ML-DFT-r2SCAN gives Y₂O₂Te [P3̄m1] (temperature: 300 K) a volumetric specific heat at constant volume of 1.92 MJ/(m³ K).
ML-DFT-r2SCAN gives Ag2MoSiS4 [Pmn21] (at 300 K) a volumetric specific heat at constant volume of 1.77 MJ/(m³ K).
ML-r²SCAN+U predicts that Mn₂VO₃(PO₄) [Cm] (temperature: 300 K) has a volumetric specific heat at constant volume of 2.45 MJ/(m³ K).
ML-DFT-r2SCAN predicts that SrRuTeS₆ [P312] (temperature: 300 K) has a volumetric specific heat at constant volume of 1.58 MJ/(m³ K).
ML-DFT-r2SCAN gives ZrRuIrAl [F4̄3m] (temperature: 300 K) a volumetric specific heat at constant volume of 2.46 MJ/(m³ K).
ML-r²SCAN+rVV10 gives Rb₂Si₂S₅ [C2/c] (temperature: 300 K) a volumetric specific heat at constant volume of 1.31 MJ/(m³ K).
ML-DFT-r2SCAN predicts that Ag₂SiO₃ [Cmc2₁] (temperature: 300 K) has a volumetric specific heat at constant volume of 2.32 MJ/(m³ K).
ML-DFT-r2SCAN gives VCu₃SeS₃ [P1] (temperature: 300 K) a volumetric specific heat at constant volume of 1.92 MJ/(m³ K).
ML-r²SCAN+rVV10 predicts that Cs₆K₃LaSb₄ [Pm] (temperature: 300 K) has a volumetric specific heat at constant volume of 0.96 MJ/(m³ K).
ML-r²SCAN+rVV10 predicts that CsLuS₂ [P6₃/mmc] (temperature: 300 K) has a volumetric specific heat at constant volume of 1.43 MJ/(m³ K).
ML-DFT-r2SCAN gives Bi₂HgO₄ [C2/m] (temperature: 300 K) a volumetric specific heat at constant volume of 2.11 MJ/(m³ K).
ML-DFT-r2SCAN predicts that SrBiO₂Cl [Cmcm] (temperature: 300 K) has a volumetric specific heat at constant volume of 1.78 MJ/(m³ K).
ML-r²SCAN+U predicts that MgCrAg(AsO₄)₂F₂ [P1̄] (temperature: 300 K) has a volumetric specific heat at constant volume of 2.55 MJ/(m³ K).
ML-DFT-r2SCAN gives Sr₃Bi(BO₃)₃ [R3̄] (temperature: 300 K) a volumetric specific heat at constant volume of 2.17 MJ/(m³ K).
ML-DFT-r2SCAN gives RbLi₂Al₂(BO₃)₃ [P2/c] (temperature: 300 K) a volumetric specific heat at constant volume of 2.13 MJ/(m³ K).
ML-DFT-r2SCAN predicts that Sr₄SnTe₄Pt₃O₂₄ [P312] (temperature: 300 K) has a volumetric specific heat at constant volume of 2.15 MJ/(m³ K).
ML-DFT-r2SCAN predicts that SrMgAl₂O₅ [P2₁/c] (temperature: 300 K) has a volumetric specific heat at constant volume of 2.33 MJ/(m³ K).
ML-r²SCAN+U predicts that K₃ZnB₅O₁₀ [P2₁/c] (temperature: 300 K) has a volumetric specific heat at constant volume of 1.92 MJ/(m³ K).
ML-DFT-r2SCAN gives PbScCuO₃ [Pnma] (temperature: 300 K) a volumetric specific heat at constant volume of 2.48 MJ/(m³ K).
ML-r²SCAN+rVV10 predicts that NaMgSb [P4/nmm] (temperature: 300 K) has a volumetric specific heat at constant volume of 1.44 MJ/(m³ K).
ML-r²SCAN+rVV10 gives RbPrS₂ [P1̄] (temperature: 300 K) a volumetric specific heat at constant volume of 1.32 MJ/(m³ K).
ML-DFT-r2SCAN predicts that Tb6WO12 [R-3] (at 300 K) has a volumetric specific heat at constant volume of 2.42 MJ/(m³ K).
ML-r²SCAN+U predicts that Ba₂Cd₂In₂Mo₃F₁₉ [Pc] (temperature: 300 K) has a volumetric specific heat at constant volume of 2.30 MJ/(m³ K).
ML-DFT-r2SCAN gives CaSbF₅ [P2₁/c] (temperature: 300 K) a volumetric specific heat at constant volume of 2.39 MJ/(m³ K).